Learned estimates of DFT results for possibly hypothetical materials (not first-principles results).

With ML-r2SCAN+rVV10, we obtain for K2Sr2TePN (Imma, No. 74) a crystallographic density Dx of 3.4 g/cc. Calculations on AgBiO3 (Cmmm) with ML-r2SCAN meta-GGA yield a crystallographic density Dx of 8.2 g/cc.